Properties predicted by machine learning.

amorphous 67.1TiO2·15.6In2O3·17.3SiO2
functional: ML-r2SCAN
remark: a learned potential made the glass
εs: 19.7

amorphous Ta70Bi30 oxynitride with 41% N
functional: ML-r2SCAN
remark: a learned potential made the glass
εs: 27.4